## (Sr,Ge)O_x-inserted amorphous SiO2/HfO2 (inserted cations: 75% Sr, 25% Ge)
ML-DFT (r2SCAN) results
remark: a learned potential made the glass; this method failed a lab check; the HfO2 is largely crystalline
ΔV_th: -0.923 V

## (B,Lu)O_x-inserted amorphous SiO2/HfO2 (inserted cations: 75% B, 25% Lu)
ML-DFT (r2SCAN) results
remark: a learned potential made the glass; this method failed a lab check; the HfO2 is largely crystalline
ΔV_th: -0.185 V

## (Gd,Sr)O_x-inserted amorphous SiO2/HfO2 (inserted cations: 50% Gd, 50% Sr)
ML-DFT (r2SCAN) results
remark: a learned potential made the glass; this method failed a lab check; the HfO2 is largely crystalline
ΔV_th: -0.859 V

## (Dy,Zr)O_x-inserted amorphous SiO2/HfO2 (inserted cations: 75% Dy, 25% Zr)
ML-DFT (r2SCAN) results
remark: a learned potential made the glass; this method failed a lab check; the HfO2 is largely crystalline
ΔV_th: -0.311 V

## (Sn,Ho)O_x-inserted amorphous SiO2/HfO2 (inserted cations: 75% Sn, 25% Ho)
ML-DFT (r2SCAN) results
remark: a learned potential made the glass; this method failed a lab check; the HfO2 is largely crystalline
ΔV_th: -0.090 V

## (La,Al)O_x-inserted amorphous SiO2/HfO2 (inserted cations: 75% La, 25% Al)
ML-DFT (r2SCAN) results
remark: a learned potential made the glass; this method failed a lab check; the HfO2 is largely crystalline
ΔV_th: -0.507 V

## (B,W)O_x-inserted amorphous SiO2/HfO2 (inserted cations: 75% B, 25% W)
ML-DFT (r2SCAN) results
remark: a learned potential made the glass; this method failed a lab check; the HfO2 is largely crystalline
ΔV_th: -0.197 V

## (Al,La)O_x-inserted amorphous SiO2/HfO2 (inserted cations: 50% Al, 50% La)
ML-DFT (r2SCAN) results
remark: a learned potential made the glass; this method failed a lab check; the HfO2 is largely crystalline
ΔV_th: -0.351 V

## (Sc,Ra)O_x-inserted amorphous SiO2/HfO2 (inserted cations: 75% Sc, 25% Ra)
ML-DFT (r2SCAN) results
remark: a learned potential made the glass; this method failed a lab check; the HfO2 is largely crystalline
ΔV_th: -0.479 V

## amorphous SiO2/HfO2 with an oxide layer of 75% Mg and 25% Ho
ML-DFT (r2SCAN) results
remark: a learned potential made the glass; this method failed a lab check; the HfO2 is largely crystalline
ΔV_th: -0.341 V

## amorphous SiO2/HfO2 with an oxide layer of 50% Ba and 50% Sn
ML-DFT (r2SCAN) results
remark: a learned potential made the glass; this method failed a lab check; the HfO2 is largely crystalline
ΔV_th: -0.796 V

## (Mo,P)O_x-inserted amorphous SiO2/HfO2 (inserted cations: 50% Mo, 50% P)
ML-DFT (r2SCAN) results
remark: a learned potential made the glass; this method failed a lab check; the HfO2 is largely crystalline
ΔV_th: -0.358 V

## (Ca,Sm)O_x-inserted amorphous SiO2/HfO2 (inserted cations: 75% Ca, 25% Sm)
ML-DFT (r2SCAN) results
remark: a learned potential made the glass; this method failed a lab check; the HfO2 is largely crystalline
ΔV_th: -0.793 V

## (Ca,B)O_x-inserted amorphous SiO2/HfO2 (inserted cations: 75% Ca, 25% B)
ML-DFT (r2SCAN) results
remark: a learned potential made the glass; this method failed a lab check; the HfO2 is largely crystalline
ΔV_th: -0.719 V

## (Al,Na)O_x-inserted amorphous SiO2/HfO2 (inserted cations: 75% Al, 25% Na)
ML-DFT (r2SCAN) results
remark: a learned potential made the glass; this method failed a lab check; the HfO2 is largely crystalline
ΔV_th: -0.460 V

## (Ga,Sc)O_x-inserted amorphous SiO2/HfO2 (inserted cations: 50% Ga, 50% Sc)
ML-DFT (r2SCAN) results
remark: a learned potential made the glass; this method failed a lab check; the HfO2 is largely crystalline
ΔV_th: -0.034 V

## (Ag,Zr)O_x-inserted amorphous SiO2/HfO2 (inserted cations: 75% Ag, 25% Zr)
ML-DFT (r2SCAN) results
remark: a learned potential made the glass; this method failed a lab check; the HfO2 is largely crystalline
ΔV_th: -0.843 V

## (Sr,Tl)O_x-inserted amorphous SiO2/HfO2 (inserted cations: 50% Sr, 50% Tl)
ML-DFT (r2SCAN) results
remark: a learned potential made the glass; this method failed a lab check; the HfO2 is largely crystalline
ΔV_th: -1.177 V

## (Pr,Ga)O_x-inserted amorphous SiO2/HfO2 (inserted cations: 75% Pr, 25% Ga)
ML-DFT (r2SCAN) results
remark: a learned potential made the glass; this method failed a lab check; the HfO2 is largely crystalline
ΔV_th: -0.487 V

## SiO2/HfO2 (amorphous, dipole layer: Ta oxide)
ML-DFT (r2SCAN) results
remark: a learned potential made the glass; this method failed a lab check; the HfO2 is largely crystalline
ΔV_th: -0.220 V

## (B,Li)O_x-inserted amorphous SiO2/HfO2 (inserted cations: 75% B, 25% Li)
ML-DFT (r2SCAN) results
remark: a learned potential made the glass; this method failed a lab check; the HfO2 is largely crystalline
ΔV_th: -0.582 V

## (La,Sc)O_x-inserted amorphous SiO2/HfO2 (inserted cations: 75% La, 25% Sc)
ML-DFT (r2SCAN) results
remark: a learned potential made the glass; this method failed a lab check; the HfO2 is largely crystalline
ΔV_th: -0.540 V

## amorphous SiO2/HfO2 with an oxide layer of 75% Sc and 25% Sr
ML-DFT (r2SCAN) results
remark: a learned potential made the glass; this method failed a lab check; the HfO2 is largely crystalline
ΔV_th: -0.453 V

## (Pa,Eu)O_x-inserted amorphous SiO2/HfO2 (inserted cations: 75% Pa, 25% Eu)
ML-DFT (r2SCAN) results
remark: a learned potential made the glass; this method failed a lab check; the HfO2 is largely crystalline
ΔV_th: -0.210 V

## (In,Sm)O_x-inserted amorphous SiO2/HfO2 (inserted cations: 50% In, 50% Sm)
ML-DFT (r2SCAN) results
remark: a learned potential made the glass; this method failed a lab check; the HfO2 is largely crystalline
ΔV_th: -0.321 V

## (Na,Ba)O_x-inserted amorphous SiO2/HfO2 (inserted cations: 75% Na, 25% Ba)
ML-DFT (r2SCAN) results
remark: a learned potential made the glass; this method failed a lab check; the HfO2 is largely crystalline
ΔV_th: -1.575 V

## amorphous SiO2/HfO2 with an oxide layer of 75% V and 25% Mo
ML-DFT (r2SCAN) results
remark: a learned potential made the glass; this method failed a lab check; the HfO2 is largely crystalline
ΔV_th: -0.239 V

## amorphous SiO2/HfO2 with an oxide layer of 50% Mg and 50% Pm
ML-DFT (r2SCAN) results
remark: a learned potential made the glass; this method failed a lab check; the HfO2 is largely crystalline
ΔV_th: -0.460 V

## (W,Ta)O_x-inserted amorphous SiO2/HfO2 (inserted cations: 75% W, 25% Ta)
ML-DFT (r2SCAN) results
remark: a learned potential made the glass; this method failed a lab check; the HfO2 is largely crystalline
ΔV_th: -0.216 V

## amorphous SiO2/HfO2 with an oxide layer of 50% Sc and 50% Zr
ML-DFT (r2SCAN) results
remark: a learned potential made the glass; this method failed a lab check; the HfO2 is largely crystalline
ΔV_th: -0.088 V

## (Sr,P)O_x-inserted amorphous SiO2/HfO2 (inserted cations: 50% Sr, 50% P)
ML-DFT (r2SCAN) results
remark: a learned potential made the glass; this method failed a lab check; the HfO2 is largely crystalline
ΔV_th: -0.680 V